Properties predicted by machine learning for real and hypothetical materials (not simulated directly)

the orthorhombic KMg₂Sc₃(001) surface in Cmcm, No. 63 was studied in ML-r²SCAN, where its E_vac − EF equals 2.82 eV.
Within ML-r²SCAN, the hexagonal BaPd₃Pt₂(10-11) surface in P6/mmm, No. 191 is found to have an E_vac − EF of 3.99 eV.
Within ML-GGA-PBEsol, the hexagonal Hf₃CuB₅(20-21) surface in P-62m, No. 189 is found to have an E_vac − EF of 4.09 eV.
Within ML-r²SCAN, the tetragonal Pt₄Ir(231) surface in I4/m, No. 87 is found to have an E_vac − EF of 5.52 eV.
Within ML-r²SCAN, the monoclinic Al₂Ge(101) surface in P2₁/m, No. 11 is found to have an E_vac − EF of 4.24 eV.
Within ML-r2SCAN+rVV10, the rhombohedral Pt₂S₃(0001) surface in R-3m, No. 166 is found to have an E_vac − EF of 5.58 eV.
the orthorhombic RuPdO₄(201) surface in Cmmm, No. 65 was studied in ML-r²SCAN, where its E_vac − EF equals 6.16 eV.
the orthorhombic B₃Rh₅(041) surface in Pbam, No. 55 was studied in ML-r²SCAN, where its E_vac − EF equals 5.01 eV.